Estimates, from a fitted model

Columns: ML-estimated atomic volume [Å³]; ML-estimated formation enthalpy [eV/atom]; ML-estimated incompressibility [gigapascals]
Ba2 Cs2 Hf1 O5 21.1 -2.87 64
B1 Li1 O9 P2 Rb1 Sc1 12.49 -2.91 67
As2 La1 O2 Y1 Zn2 18.12 -2.00 82
C$_5$H$_4$ClAgN 11.96 0.02 15.6
Fe1 O4 Sr1 Y1 13.04 -2.97 144
As1 H2 I2 K1 O9 14.20 -0.95 26.7
As2 Ir6 Sb5 18.39 -0.35 178
CrNiC 9.42 -0.05 225
P4 Si2 Sr3 24.8 -1.00 54
Mn3Sb14 (P21/c) 26.7 -0.07 47.8
Gd2 O7 Te2 14.76 -2.46 90
rubidium hexafluorotitanate 16.41 -3.44 24.2
AlAs0.8P0.2 22.2 -0.65 77
Ag1 Ba2 Ga1 Se4 28.5 -1.44 41.4
O9 Sr3 Tm4 15.22 -3.64 120
Ga2As3Se2 23.9 -0.48 41.1
Cu$_{0.8}$Ba$_{0.2}$AuF$_5$ 14.68 -1.60 27.6
RbTi$_{0.75}$Hf$_{0.25}$I$_3$ 38.5 -1.28 14.9
Ba12 Cu17 O29 15.27 -1.70 86
FeH$_4$C$_4$Br$_3$N$_2$ 16.18 -0.18 12.9
Gd5Mg5Pd12Fe4Si6 16.93 -0.71 121
Bi1 H6 N9 O1 Si3 11.72 -0.44 33.6
As2 Cu3 H16 O16 8.93 -1.07 37.6
F11 K1 Zn1 Zr2 14.57 -3.64 40.0
SrGePb0.5Au0.5 26.6 -0.61 51
CuH$_2$C$_{1.92}$F$_{0.08}$BrN 13.78 -0.09 15.7
Ba1 Nb10 O15 12.46 -2.61 183
Li2GeCl6 22.5 -1.52 18.0
Au$_{0.95}$Ag$_{0.05}$ 16.94 0.02 172
H2 Li1 Ru2 8.84 -0.07 142
C2 Ho1 In1 15.42 -0.14 104
CCaGaH 13.59 -0.38 73